Surrogate-model predictions

monoclinic ZrO2, complex of Ta at a Zr site and a Zn_Zr substitution by estimated HSE06 → association energy for Ta_Zr(+1) + Zn_Zr(-1) → Ta_Zr–Zn_Zr(0) 0.39 eV
α-Al2O3, Sr_Al-Ti_Al pair by ML-estimated HSE06 → binding energy of the +1 complex 0.46 eV
HfO2 (Pca21), one Na atom in an interstitial position and interstitial Na side by side by surrogate HSE06 → binding energy (positive if they attract) (between neutral defects) 0.6 eV
bixbyite In2O3, Ga_In-Te_O pair by ML-HSE06 → binding energy (positive if they attract) (Ga_In(0) + Te_O(0) → Ga_In–Te_O(0)) 0.71 eV
diamond, complex of Sr on the C site and an extra, interstitial Cu atom by ML-estimated HSE06 → fixed-charge binding energy (q = -1) 3.93 eV